Surrogate-model predictions

Pm-3m Ni3Si (100) on a Pm-3n Mo3Ge (110) substrate was studied in estimated r²SCAN+rVV10, where its work per unit area to separate the interface into two free surfaces equals 5.1 J/m².
P-6m2 NbN(10-10) on Cmce CoGe2(110) was studied in estimated r²SCAN+rVV10, where its work per unit area to separate the interface into two free surfaces equals 2.1 J/m².
Within estimated r²SCAN+rVV10, Pbca HfO2(001) on Fm-3m BaSe(100) is found to have a work per unit area to separate the interface into two free surfaces of 0.9 J/m².
Within estimated r²SCAN+rVV10, P6/mmm HfB2(11-20) on Cmcm CaTi2O4(001) is found to have a work per unit area to separate the interface into two free surfaces of 2.4 J/m².
Within estimated r²SCAN+rVV10, Pm-3m SrTl (111) on an I4/mcm TiSb2 (112) substrate is found to have a work per unit area to separate the interface into two free surfaces of 1.5 J/m².
P63/mcm Hf5Si3(0001) on Pm-3m ScPd3(100) was studied in estimated r²SCAN+rVV10, where its work per unit area to separate the interface into two free surfaces equals 4.4 J/m².
Pm-3n V3Si(111) on P63/mmc Ta2GaC(0001) was studied in estimated r²SCAN+rVV10, where its work per unit area to separate the interface into two free surfaces equals 4.5 J/m².
Within estimated r²SCAN+rVV10, P21/c Sr2B2O5 (001) on a Pnnm PtO2 (100) substrate is found to have a work per unit area to separate the interface into two free surfaces of 1.2 J/m².
Im-3m Ta (110) on a P63/mcm Ti5Si3 (10-10) substrate was studied in estimated r²SCAN+rVV10, where its work per unit area to separate the interface into two free surfaces equals 4.5 J/m².
Within estimated r²SCAN+rVV10, P63/mmc TiSe (10-10) on a Fddd Sc2Te3 (001) substrate (remark: this method failed a lab check: work of separation) is found to have a work per unit area to separate the interface into two free surfaces of 0.5 J/m².
Within estimated r²SCAN+rVV10, Pm-3m LaSn3 (111) on an I41/a BaMoO4 (101) substrate (remark: this method failed a lab check: work of separation) is found to have a work per unit area to separate the interface into two free surfaces of 0.6 J/m².
Within estimated r²SCAN+rVV10, Pm-3m Cu3Au(111) on R-3 ZnTiO3(0001) (remark: this method failed a lab check: work of separation) is found to have a work per unit area to separate the interface into two free surfaces of 1.1 J/m².